Surrogate-model predictions

formula; case; functional; result
c-silicon; v(Si)-Na(i) associate; ML-estimated HSE06; binding energy E_b ((v(Si)–Na(i))^0 from v(Si)^- + Na(i)^+, positive if bound) 1.02 eV
c-indium oxide; Ca(In)-Ta(In) associate; surrogate HSE06; binding energy E_b ((Ca(In)–Ta(In))^+ from Ca(In)^- + Ta(In)^2+, positive if bound) 0.99 eV
monoclinic hafnium oxide; Sc(Hf)-N(i) associate; estimated HSE06; binding energy E_b ((Sc(Hf)–N(i))^2- from Sc(Hf)^- + N(i)^-, positive if bound) -0.09 eV
hexagonal gallium nitride; Cd(Ga)-Mn(i) associate; ML-HSE06; binding energy E_b ((Cd(Ga)–Mn(i))^- from Cd(Ga)^- + Mn(i)^0, positive if bound) 0.35 eV